| Formula | Space group | Functional | R2SCAN gap with the coupling [eV] |
|---|---|---|---|
| C15H16Cl2N2Au | P-1, triclinic | ML-r²SCAN + spin-orbit coupling | 2.18 |
| CaVO2N | Pmc21 | ML-r²SCAN + spin-orbit coupling | 1.43 |
| Bi2TeS2 | R3m, rhombohedral | ML-r²SCAN + spin-orbit coupling | 0.21 |
| TaURbO6 | Imma, orthorhombic | ML-r²SCAN + spin-orbit coupling | 1.71 |
| Mg2SrSi3F18 | P4_2/mcm, tetragonal | ML-r²SCAN + spin-orbit coupling | 8.27 |
| C4H3N2O3AsSr | P21/c | ML-r²SCAN + spin-orbit coupling | 3.86 |
| Tl2CsI3 | I4/mmm, tetragonal | ML-r²SCAN + spin-orbit coupling | 2.46 |
| Mg2GaSiAgSe6 | C2/c, monoclinic | ML-r²SCAN + spin-orbit coupling | 1.76 |